Machine-learning estimates

monolayer ZrSe3 on TiTe2 by ML-r2SCAN+rVV10 => energy per unit area to separate the interface into unrelaxed slabs 0.28 J/m2
TaN(100)/single-layer ZrSe3 junction by ML-r2SCAN+rVV10 => energy per unit area to separate the interface into unrelaxed slabs 3.01 J/m2
Y(0001)/single-layer GaS junction by ML-r2SCAN+rVV10 => energy per unit area to separate the interface into unrelaxed slabs 5.50 J/m2
monolayer ZrS3 on AuIn2(111) by ML-r2SCAN+rVV10 => energy per unit area to separate the interface into unrelaxed slabs 0.45 J/m2
monolayer TiS3 on Al(100) by ML-r2SCAN+rVV10 => energy per unit area to separate the interface into unrelaxed slabs 2.41 J/m2
monolayer h-BN on TiC(100) by ML-r2SCAN+rVV10 => energy per unit area to separate the interface into unrelaxed slabs 0.40 J/m2
Ni(100)/single-layer BiOCl junction by ML-r2SCAN+rVV10 => energy per unit area to separate the interface into unrelaxed slabs 0.72 J/m2
NiSi2(110)/single-layer WSi2N4 junction by ML-r2SCAN+rVV10 => energy per unit area to separate the interface into unrelaxed slabs 0.34 J/m2
NbS2/single-layer BiOCl junction by ML-r2SCAN+rVV10 => energy per unit area to separate the interface into unrelaxed slabs 0.22 J/m2
CuZn(110)/single-layer PdS2 junction by ML-r2SCAN+rVV10 => energy per unit area to separate the interface into unrelaxed slabs 1.00 J/m2
Zn(0001)/single-layer WSSe (Se side down) junction by ML-r2SCAN+rVV10 => energy per unit area to separate the interface into unrelaxed slabs 0.43 J/m2
monolayer Sb2Te3 on Cu3Au(111) by ML-r2SCAN+rVV10 => energy per unit area to separate the interface into unrelaxed slabs 1.01 J/m2
monolayer WSSe (S side down) on Ag(110) by ML-r2SCAN+rVV10 => energy per unit area to separate the interface into unrelaxed slabs 0.73 J/m2
Re(0001)/single-layer ZrS3 junction by ML-r2SCAN+rVV10 => energy per unit area to separate the interface into unrelaxed slabs 3.40 J/m2
TiN(100)/single-layer TiS3 junction by ML-r2SCAN+rVV10 => energy per unit area to separate the interface into unrelaxed slabs 1.15 J/m2
monolayer α-In2Se3 (tetrahedral In down) on Sn(101) by ML-r2SCAN+rVV10 => energy per unit area to separate the interface into unrelaxed slabs 0.28 J/m2